pretty sure the ML-estimated elastic stiffness constant C11 of Ca3Zn2Br2O4 is 70 gigapascals